Values estimated by a neural network for known or invented materials (not simulated directly).

OP<sub>2</sub>Ru<sub>2</sub> (#14) by ML-r2SCAN+rVV10 -> density of states at the Fermi energy 0.26 per eV per atom
CrHfIrNb (#216) by ML-DFT (r2SCAN) -> density of states at the Fermi energy 0.27 per eV per atom
Bi<sub>3</sub>C<sub>2</sub>Sb<sub>3</sub> (#25) by ML-r2SCAN+rVV10 -> density of states at the Fermi energy 0.10 per eV per atom
HfMgAg6 (Fm-3m) by ML-DFT (r2SCAN) -> density of states at the Fermi energy 0.42 per eV per atom